{"formula": "Al18U3Y3CaO37", "sg": "#10", "xc": "ML-HSE06 hybrid DFT", "predicted least direct gap [eV]": 2.0}
{"formula": "Ag6TcCo3Sr3FrF24", "sg": "#3", "xc": "ML-r2SCAN+U", "predicted least direct gap [eV]": 1.6}
{"formula": "MoRb2O3", "sg": "#49", "xc": "ML-r2SCAN+U", "predicted least direct gap [eV]": 2.4}
{"formula": "TaTiCrS6", "sg": "#102", "xc": "ML-HSE06 hybrid DFT", "predicted least direct gap [eV]": 0.9}
{"formula": "KPd(SeO4)2", "sg": "I4/mmm", "xc": "ML-HSE06 hybrid DFT", "predicted least direct gap [eV]": 1.9}
{"formula": "Mo2AlMg2Ge2O12As", "sg": "#73", "xc": "ML-HSE06 hybrid DFT", "predicted least direct gap [eV]": 3.1}
{"formula": "Tb2Zr2O7", "sg": "Fd-3m", "xc": "ML-HSE06 hybrid DFT", "remark": "4f levels left out", "predicted least direct gap [eV]": 4.7}
{"formula": "GaCs3O3", "sg": "#12", "xc": "ML-HSE06 hybrid DFT", "predicted least direct gap [eV]": 4.3}
{"formula": "BeSiN2", "sg": "Pmc21", "xc": "ML-r2SCAN meta-GGA", "predicted least direct gap [eV]": 5.8}
{"formula": "SrCo2Fe(VO4)3", "sg": "P2", "xc": "ML-HSE06 hybrid DFT", "predicted least direct gap [eV]": 2.8}
{"formula": "NpYNa2O6", "sg": "#14", "xc": "ML-r2SCAN meta-GGA", "predicted least direct gap [eV]": 1.4}
{"formula": "Sr2Ti2TeWO12", "sg": "#163", "xc": "ML-r2SCAN meta-GGA", "predicted least direct gap [eV]": 3.1}